# Approximate values from a learned model for materials that may not exist (not first-principles results)

ML-HSE06 run on BaSr3Zn12Cd4Se15S5 (P213) finished: predicted electronic band gap = 2.43 eV